# Values estimated by a neural network for real and hypothetical materials

an ML model of the study of a defect (r2SCAN, against HSE06's band edges, with one trapped carrier's self-interaction removed) run on Mg2NBr [Pna21], Ta on Mg's site (remark: further charges may be stable) finished: ΔHf of the defect at EF = E_VBM + Eg/2 in its most favorable growth limit = 2.15 eV
ML-r2SCAN with HSE06 band edges run on monoclinic NaVO₂F₂ [P2₁], point defect La_O, in the growth that favours it most (remark: further charges may be stable) finished: E_form (EF at midgap) = 1.43 eV
an ML model of the study of a defect (r2SCAN, against HSE06's band edges) run on monoclinic vanadyl sulfate (VO(SO₄)) [P2₁/c], point defect O_S (remark: further charges may be stable) finished: ΔHf of the defect at EF = E_VBM + Eg/2 in its most favorable growth limit = 5.99 eV
ML-r2SCAN with HSE06 band edges run on orthorhombic lanthanum indate (LaInO₃) [Pnma], point defect Vac_La, in the growth that favours it most (remark: further charges may be stable) finished: E_form (EF at midgap) = 2.04 eV
ML-r2SCAN with HSE06 band edges run on orthorhombic strontium chromium tungsten oxide (Sr₃Cr₃WO₉) [Cmcm], point defect Vac_O, in the growth that favours it most (remark: further charges may be stable) finished: E_form (EF at midgap) = 1.42 eV
an ML model of the study of a defect (r2SCAN, against HSE06's band edges, with one trapped carrier's self-interaction removed) run on orthorhombic cesium zirconium antimonide (Cs₂ZrSb₂) [Ibam], point defect Cuᵢ (remark: further charges may be stable) finished: ΔHf of the defect at EF = E_VBM + Eg/2 in its most favorable growth limit = 0.84 eV
ML-r2SCAN with HSE06 band edges run on tetragonal silver sulfide (Ag₂S) [P4₃2₁2], point defect Vac_S, in the growth that favours it most (remark: further charges may be stable) finished: E_form (EF at midgap) = 1.03 eV
an ML model of the study of a defect (r2SCAN, against HSE06's band edges) run on orthorhombic strontium orthogermanate (Sr₂GeO₄) [Pna2₁], point defect Hᵢ (remark: further charges may be stable) finished: ΔHf of the defect at EF = E_VBM + Eg/2 in its most favorable growth limit = 0.55 eV
an ML model of the study of a defect (r2SCAN+rVV10, against HSE06's band edges) run on monoclinic arsenic pentoxide (As₂O₅) [P2₁/m], point defect C_As (remark: further charges may be stable) finished: ΔHf of the defect at EF = E_VBM + Eg/2 in its most favorable growth limit = 2.75 eV
ML-r2SCAN with HSE06 band edges run on trigonal Sr₂Zn₂O₂SeS [P3m1], point defect Cl_O, in the growth that favours it most (remark: further charges may be stable) finished: E_form (EF at midgap) = 1.03 eV
ML-r2SCAN with HSE06 band edges run on monoclinic barium scandium oxide (Ba₂Sc₂O₅) [P2₁/c], point defect Cl_O, in the growth that favours it most (remark: further charges may be stable) finished: E_form (EF at midgap) = 0.41 eV
ML-r2SCAN with HSE06 band edges run on HfS2 [Fd-3m], interstitial H, in the growth that favours it most (remark: further charges may be stable) finished: E_form (EF at midgap) = 0.44 eV
ML-r2SCAN+rVV10 with HSE06 band edges run on SnS2 [P-3m1], Fe on Sn's site, in the growth that favours it most (remark: further charges may be stable) finished: E_form (EF at midgap) = 1.11 eV
ML-r2SCAN+rVV10 with HSE06 band edges run on MgCd2Se2S [Cmc21], interstitial H, in the growth that favours it most (remark: further charges may be stable) finished: E_form (EF at midgap) = 1.49 eV
ML-r2SCAN with HSE06 band edges run on cubic vanadium ruthenium arsenide (VRuAs) [F4̄3m], point defect Cu_As, in the growth that favours it most (remark: further charges may be stable) finished: E_form (EF at midgap) = 2.69 eV
ML-r2SCAN with HSE06 band edges run on α-bismuth tantalate, point defect N_O, in the growth that favours it most (remark: further charges may be stable) finished: E_form (EF at midgap) = 2.72 eV
an ML model of the study of a defect (r2SCAN+rVV10, against HSE06's band edges) run on tetragonal cadmium zinc telluride (Cd₃ZnTe₄) [I4̄2m], point defect Sc_Cd (remark: further charges may be stable) finished: ΔHf of the defect at EF = E_VBM + Eg/2 in its most favorable growth limit = 0.81 eV
ML-r2SCAN with HSE06 band edges run on orthorhombic MgGa₂SiP₄ [Pmn2₁], point defect Sc_Si, in the growth that favours it most (remark: further charges may be stable) finished: E_form (EF at midgap) = 1.57 eV
an ML model of the study of a defect (r2SCAN, against HSE06's band edges) run on Mg2Si2AsP3 [C2], interstitial Pd (remark: further charges may be stable) finished: ΔHf of the defect at EF = E_VBM + Eg/2 in its most favorable growth limit = 1.66 eV
ML-r2SCAN+rVV10 with HSE06 band edges run on tetragonal indium silver telluride (InAgTe₂) [P4̄2₁m], point defect In_Ag, in the growth that favours it most (remark: further charges may be stable) finished: E_form (EF at midgap) = 0.53 eV
ML-r2SCAN with HSE06 band edges run on tetragonal SrMgAsF [P4/nmm], point defect C_As, in the growth that favours it most (remark: further charges may be stable) finished: E_form (EF at midgap) = 1.80 eV
ML-r2SCAN+rVV10 with HSE06 band edges run on tetragonal rubidium manganese arsenide (RbMnAs) [P4/nmm], point defect Rbᵢ, in the growth that favours it most (remark: further charges may be stable) finished: E_form (EF at midgap) = 2.44 eV
ML-r2SCAN+rVV10 with HSE06 band edges run on orthorhombic Ag₂GeTe₂S [Cmc2₁], point defect Hᵢ, in the growth that favours it most (remark: further charges may be stable) finished: E_form (EF at midgap) = 1.28 eV
ML-r2SCAN with HSE06 band edges run on monoclinic antimony sulfate (Sb₂(SO₄)₃) [P2₁/c], point defect Hᵢ, in the growth that favours it most (remark: further charges may be stable) finished: E_form (EF at midgap) = 0.94 eV
an ML model of the study of a defect (r2SCAN+rVV10, against HSE06's band edges) run on tetragonal indium tin telluride (In₂SnTe) [I4̄2d], point defect Cd_In (remark: further charges may be stable) finished: ΔHf of the defect at EF = E_VBM + Eg/2 in its most favorable growth limit = 0.66 eV
an ML model of the study of a defect (r2SCAN+rVV10, against HSE06's band edges) run on rhombohedral GeP₂Se₄ [R3̄m], point defect Sb_Ge (remark: further charges may be stable) finished: ΔHf of the defect at EF = E_VBM + Eg/2 in its most favorable growth limit = 0.17 eV
ML-r2SCAN with HSE06 band edges run on orthorhombic LiSi₂N₃ [Cmc2₁], point defect Hᵢ, in the growth that favours it most (remark: further charges may be stable) finished: E_form (EF at midgap) = 2.14 eV
an ML model of the study of a defect (r2SCAN+rVV10, against HSE06's band edges) run on Cu2Ga2Te3S [C2], Cr on Cu's site (remark: further charges may be stable) finished: ΔHf of the defect at EF = E_VBM + Eg/2 in its most favorable growth limit = 1.45 eV
ML-r2SCAN+rVV10 with HSE06 band edges run on MgS (magnesium sulfide) [P63mc], Sm replacing Mg, in the growth that favours it most (remark: further charges may be stable) finished: E_form (EF at midgap) = 0.33 eV
ML-r2SCAN with HSE06 band edges run on triclinic potassium zirconium fluoride (KZrF₅) [P1̄], point defect Vac_F, in the growth that favours it most (remark: further charges may be stable) finished: E_form (EF at midgap) = -2.03 eV
ML-r2SCAN with HSE06 band edges run on orthorhombic mercury beryllium selenide (HgBeSe₂) [Pna2₁], point defect Al_Be, in the growth that favours it most (remark: further charges may be stable) finished: E_form (EF at midgap) = -0.05 eV
ML-r2SCAN with HSE06 band edges run on Ca5SeS4 [C2/m], interstitial S, in the growth that favours it most (remark: further charges may be stable) finished: E_form (EF at midgap) = 2.13 eV